Estimated by a model fitted to DFT

## InGaZnO4 (P2/m), N on O's site next to Ti on In's site, an ordered alloy
ML-estimated HSE06 results
binding energy for N_O(0) + Ti_In(+1) → N_O–Ti_In(+1): -0.08 eV

## zinc-blende BAs, Ba on B's site next to Be on B's site
ML-HSE06 results
binding energy for Ba_B(0) + Be_B(-1) → Ba_B–Be_B(-1): 0.3 eV